Learned estimates of DFT results for real and hypothetical materials

When V4SbSe8 (space group I-4m2) is calculated with ML-r²SCAN+rVV10, the estimated band-gap energy is 0.0 eV.
When Tl2ZnSiP4 (space group I-42m) is calculated with ML-r²SCAN, the bulk modulus B_0 is 71 GPa.